Rough figures, taken from calculations and perturbed at random.

We report the approximate r²SCAN+rVV10 with HSE06 band edges p-type Schottky barrier height for a film of orthorhombic CrB(111) on β-Mg<sub>2</sub>V<sub>2</sub>O<sub>7</sub>(001) (remark: this method failed a lab check: a barrier's change between two metals on one substrate) as 3.67 eV.
The entry for the Sn-for-Al or Sn-for-Ga substitution at the heterointerface of AlAs on (001)-oriented GaAs (impurity sheet density 1.56×10¹⁴ cm⁻²) records the approximate HSE06 ΔE vs. main interface site (Al site, AlAs atomic layer 1) as about -0.03 eV.
The approximate HSE06 E<sub>b</sub> (Ge<sub>Al</sub>′′′ + Zn<sub>Al</sub>′ ⇌ (Ge<sub>Al</sub>-Zn<sub>Al</sub>)′′′′, isolated defects minus complex) for a defect pair of a germanium-on-aluminum substitution and a zinc-on-aluminum substitution in α-aluminum oxide (remark: some electrons of Ge_Al–Zn_Al(-4) may be the host's own; Ge_Al–Zn_Al(-4) may not be converged; some electrons of Ge_Al(-3) may be the host's own) is -0.9 eV.
Note on a film of hexagonal V<sub>2</sub>AlC(10-10) on tetragonal SrTiN<sub>2</sub>(001) (remark: this method failed a lab check: a barrier's change between two metals on one substrate): p-type Schottky barrier height with approximate r²SCAN+rVV10 with HSE06 band edges is 1.75 eV.
For a defect pair of a silicon-on-gallium substitution and a silicon-on-gallium substitution in 3C-gallium phosphide, approximate r2SCAN gives the lowest energy found at a separation of 5.45 Å relative to the nearest-neighbor pair (charge state +2) as -0.06 eV.
Property: segregation energy relative to the bulk; system: P substituting for Ge in atomic layer 1 (site 7, coordinated by 3 Ti, 1 Ge and 2 Si) in wide sample 2 of the interface between Si<sub>0.5</sub>Ge<sub>0.5</sub> and amorphous Ti<sub>0.50</sub>(Si,Ge)0.50; approximate HSE06 (VASP, unrelaxed) value: -0.82 eV.
This section concerns the Ti<sub>2</sub>CCl<sub>2</sub>–h-BN monolayer interface, whose unrelaxed work of separation W<sub>sep</sub> in approximate r²SCAN+rVV10 is 0.08 J m⁻².
What does approximate r2SCAN give for the minimum segregation energy of molybdenum in copper at 750 K? about -0.86 eV.
